These calculated values have been blurred a little, so none is exact

A complex of a hydrogen interstitial defect and carbon on the nitrogen site in 2H-AlN was studied in approximate HSE06 (remark: C_N–H_i(+4) may not be converged), where its E(4+/1+) - E_VBM equals 0.03 eV.
Al on Ga's site next to Li on Zn's site in InGaZnO4 (P2/m) (an ordered alloy) was studied in approximate HSE06, where its binding energy of the complex for Al_Ga^{×} + Li_Zn′ ⇌ (Al_Ga-Li_Zn)′ (isolated defects minus complex) equals 0.12 eV.
A complex of sulfur on the oxygen site and magnesium on the silicon site in α-quartz SiO2 (P3_221) was studied in approximate HSE06, where its E(0/1-) - E_VBM equals 4.42 eV.
A complex of germanium on the aluminum site and calcium on the aluminum site in sapphire (Al2O3) was studied in approximate HSE06, where its E(1+/0) - E_VBM equals 0.57 eV.
Within approximate HSE06, a complex of nitrogen on the carbon site and boron on the carbon site in zinc-blende SiC is found to have a binding energy of the complex for EF at the VBM (isolated defects minus complex) of 0.12 eV.
A complex of tantalum on the hafnium site and aluminum on the zirconium site in ordered Hf0.5Zr0.5O2 (Pc) (an ordered alloy) was studied in approximate HSE06, where its binding energy of the complex for Al_Zr′ + Ta_Hf′ ⇌ (Al_Zr-Ta_Hf)′′ (isolated defects minus complex) equals -0.39 eV.
Hf migration by the interstitial mechanism in GeO2 (P42/mnm) (rutile, charge +4) was studied in approximate r²SCAN (remark: In r2SCAN a form with the displaced host atom further from the guest, or the host further rearranged, lies up to 0.7 eV below the lowest compact form), where its [0 0 1] migration barrier equals 1.99 eV.
Cobalt hopping between interstitial positions in hexagonal La2O3 (1+ charge state, unpaired electrons: 2) was studied in approximate HSE06, where its migration energy in the (0 0 1) plane equals 1.46 eV.
Within approximate HSE06, Mg on Ga's site next to interstitial F in wurtzite GaN (P63mc) (remark: Mg_Ga–F_i can rearrange into a lower defect) is found to have an E(1-/2-) - E_VBM of 1.4 eV.
Palladium hopping between interstitial positions in diamond-cubic Si (neutral charge state) was studied in approximate r²SCAN, where its energy barrier for three-dimensional migration equals 0.06 eV.
Within approximate HSE06, F on O's site next to F on O's site in HfSiO4 (I41/amd) is found to have a binding energy of the complex for F_O^{•} + F_O^{•} ⇌ (F_O-F_O)^{••} (isolated defects minus complex) of -0.27 eV.
In on Cd's site next to a vacancy of Te in zinc-blende CdTe (F-43m) was studied in approximate HSE06, where its binding energy of the complex for EF at the CBM (isolated defects minus complex) equals 0.69 eV.